Zr6IrC4 (space group Cmcm) by ML-r²SCAN => formation energy per atom -0.94 eV per atom
Ca<sub>4</sub>Ag<sub>3</sub> (space group R-3m, No. 166), (11-20)-oriented surface by ML-r²SCAN => H<sub>2</sub>O adsorption energy (r2SCAN) -0.96 eV
PbCl<sub>4</sub> bilayer by ML-r²SCAN+rVV10 (remark: this method failed a lab check) => interlayer separation energy 0.208 J/m^2
Y<sub>0.8</sub>Mg<sub>0.2</sub>O<sub>1.4</sub> on a 1L WSe<sub>2</sub> substrate by ML-r²SCAN with hybrid band edges (remark: a learned potential made the glass; this method failed a lab check) => electron barrier height 2.71 eV
Ti<sub>3</sub>Ga<sub>2</sub>Fe<sub>2</sub>O<sub>12</sub> (space group P-3, No. 147) by ML-DD-RSH-CAM with spin-orbit coupling => estimated bandgap energy 4.36 eV
K<sub>2</sub>Ge<sub>2</sub>PaTe<sub>4</sub> (space group P2<sub>1</sub>2<sub>1</sub>2, No. 18) by ML-HSE06 => estimated bandgap energy 1.56 eV
α-Ga<sub>2</sub>O<sub>3</sub> (11-20) covered by Zr<sub>2</sub>Rh by ML-r²SCAN => interfacial energy γ -5.22 J/m^2
DyNiBi (space group F-43m, No. 216), (110)-oriented surface, from the bulk band edges by ML-r²SCAN (remark: 4f levels left out) => ionisation energy 3.60 eV
La<sub>2</sub>CoPt<sub>3</sub>Ge<sub>4</sub> (space group P-4m2, No. 115) by ML-r²SCAN => bulk modulus B<sub>0</sub> 129 GPa
SrHfO<sub>3</sub>/BaTiO<sub>3</sub> heterojunction (substrate: KTaO<sub>3</sub>(001)) by an ML model of a dielectric-dependent hybrid + spin-orbit coupling (remark: this method failed a lab check) => CBO (BaTiO<sub>3</sub> relative to SrHfO<sub>3</sub>) -2.39 eV
ThGe (100)/rhombohedral CuAlO<sub>2</sub> (01-12) by ML-r²SCAN+rVV10 with HSE06 band edges (remark: this method failed a lab check) => n-type barrier height 1.32 eV
a-Si<sub>0.13</sub>Te<sub>0.87</sub> by an ML model of a learned potential => mass density 5.24 g/cc
YMn₃C (yttrium manganese carbide) (space group #221) by ML-r²SCAN (remark: without LO-TO splitting) => top zone-centre optical mode 534 cm^-1
BaGeO3 (space group C2/c), Sb on Ge's site by ML-DD-RSH-CAM (remark: further charges may be stable) => (+/0) charge transition level above the VBM 4.80 eV
Al<sub>4</sub>In<sub>2</sub>Te<sub>2</sub>AsSe<sub>3</sub> (space group R-3m, No. 166) by ML-r²SCAN+rVV10 => formation energy per atom -0.64 eV per atom
a-In<sub>0.81</sub>Zn<sub>0.17</sub>Bi<sub>0.02</sub>O<sub>1.42</sub> by ML-r²SCAN+rVV10 (remark: a learned potential made the glass) => mass density 6.78 g/cc
YLuO3/BiAl0.25Sc0.75O3 on Na0.5Ag0.5SbO3(001) by an ML model of a dielectric-dependent hybrid + spin-orbit coupling (remark: this method failed a lab check) => VBO (YLuO<sub>3</sub> relative to BiAl<sub>0.25</sub>Sc<sub>0.75</sub>O<sub>3</sub>) -0.42 eV
CaCd₂SeSO (041) (space group Cmmm, #65), from the bulk band edges by ML-r²SCAN+rVV10 => ionisation energy 5.51 eV
AlTlCrPO<sub>6</sub> (space group P1, No. 1) by ML-DD-RSH-CAM with spin-orbit coupling => estimated bandgap energy 5.53 eV
Ti4VAg3 (space group I4/mmm) by ML-r²SCAN => formation energy per atom 0.05 eV per atom
Rb<sub>2</sub>SrV<sub>4</sub>O<sub>12</sub> (space group P4/nbm, No. 125) by ML-r²SCAN => high-frequency dielectric constant 3.07
BeGaSiP3 (space group Cc), (010) surface by ML-r²SCAN+rVV10 => specific surface energy 1.20 J/m^2
Cd<sub>16</sub>PdTe<sub>16</sub> (space group I-43m, No. 217), (111)-oriented surface, from the bulk band edges by ML-HSE06 => ionisation energy 5.64 eV
Y<sub>2</sub>Mo<sub>3</sub>N<sub>6</sub> (space group P-62m, No. 189), Y<sub>i</sub> center by ML-r²SCAN with HSE06 band edges (remark: further charges may be stable) => (+/0) charge transition level above the VBM 0.71 eV
largely disordered LuW deposited on Al<sub>2</sub>O<sub>3</sub> by ML-r²SCAN (remark: a learned potential made the glass) => unrelaxed interfacial separation energy per unit area 4.36 J/m^2
crystalline Hf<sub>3</sub>V deposited on HfO<sub>2</sub>, interfacial oxygen 4.5 nm⁻² by ML-r²SCAN (remark: a learned potential made the glass) => unrelaxed interfacial separation energy per unit area 3.54 J/m^2
Mg<sub>12</sub>Cd<sub>4</sub>Se<sub>15</sub> (space group P-1, No. 2) by ML-r²SCAN => conduction-band effective mass 0.29 m0
AlHf deposited on Al<sub>2</sub>O<sub>3</sub> by ML-r²SCAN (remark: a learned potential made the glass) => unrelaxed interfacial separation energy per unit area 2.22 J/m^2
P42/mnm ZnF2(110) on F-43m ZnS(100) by ML-r²SCAN+rVV10 with HSE06 band edges => VBO (ZnF<sub>2</sub> relative to ZnS) -3.31 eV
CoCl<sub>2</sub> (space group P4<sub>2</sub>/mnm, No. 136), neutral V<sub>Co</sub> center, Co-rich by ML-r²SCAN+U => E<sub>f</sub> 4.02 eV
RbAcTe<sub>2</sub> (space group I-42m, No. 121) by ML-r²SCAN+rVV10 => bulk modulus B<sub>0</sub> 27.0 GPa
CsBrCl<sub>2</sub> (space group P6<sub>3</sub>/mmc, No. 194) by ML-HSE06+D3 => estimated bandgap energy 3.72 eV